Estimates for ideal, clean interfaces

At the estimated r2SCAN+rVV10 level, Pnma IrGe(011) on Pm-3m VRh3(100) shows a work of separation W$_{sep}$ of 4.06 J/m^2.
At the estimated r2SCAN+rVV10 level, C2/m TaTe2(20-1) on Pm-3m LaMg(111) shows a work of separation W$_{sep}$ of 1.56 J/m^2.
According to estimated r2SCAN+rVV10, MoSi$_2$ (101) grown on Ti$_2$InN (0001) has a work of separation W$_{sep}$ of 4.38 J/m^2.
According to estimated r2SCAN+rVV10, P6/mmm ThNi2(10-11) on P-421c Pd4S(100) has a work of separation W$_{sep}$ of 3.74 J/m^2.
At the estimated r2SCAN+rVV10 level, SiTe$_2$ (0001) grown on AgInO$_2$ (01$\bar{1}$2) (remark: this method failed a lab check: work of separation) shows a work of separation W$_{sep}$ of 0.53 J/m^2.
At the estimated r2SCAN+rVV10 level, P4/mmm SrNb4O6(001) on P-6m2 WC(10-10) shows a work of separation W$_{sep}$ of 2.93 J/m^2.
According to estimated r2SCAN+rVV10, Ti$_3$SiC$_2$ (10$\bar{1}$2) grown on CdZnTe$_2$ (112) [zincblende (110)] (remark: this method failed a lab check: work of separation) has a work of separation W$_{sep}$ of 1.13 J/m^2.
According to estimated r2SCAN+rVV10, Ir (110) grown on Ti$_6$Ge$_5$ (010) has a work of separation W$_{sep}$ of 5.7 J/m^2.
According to estimated r2SCAN+rVV10, Cmc21 Si2N2O(110) on Fm-3m NaI(100) has a work of separation W$_{sep}$ of 0.56 J/m^2.
At the estimated r2SCAN+rVV10 level, AlB2-type YSi$_2$ (10$\bar{1}$1) grown on YGe (111) shows a work of separation W$_{sep}$ of 1.61 J/m^2.
At the estimated r2SCAN+rVV10 level, Pt$_2$B (10$\bar{1}$0) grown on CoB (210) shows a work of separation W$_{sep}$ of 3.4 J/m^2.
At the estimated r2SCAN+rVV10 level, Ni$_3$Se$_2$ (10$\bar{1}$1) grown on Ge (110) (remark: this method failed a lab check: work of separation) shows a work of separation W$_{sep}$ of 1.17 J/m^2.
According to estimated r2SCAN+rVV10, Hf (10$\bar{1}$0) grown on CsPbF$_3$ (100) (remark: this method failed a lab check: work of separation) has a work of separation W$_{sep}$ of 2.41 J/m^2.
According to estimated r2SCAN+rVV10, Co$_3$O$_4$ (110) grown on InP (110) has a work of separation W$_{sep}$ of 1.77 J/m^2.
According to estimated r2SCAN+rVV10, TmTl (111) grown on K$_3$Bi (0001) (remark: this method failed a lab check: work of separation) has a work of separation W$_{sep}$ of 0.75 J/m^2.
According to estimated r2SCAN+rVV10, Pm-3m LiTl(110) on Pnna GeAsSe(001) (remark: this method failed a lab check: work of separation) has a work of separation W$_{sep}$ of 0.58 J/m^2.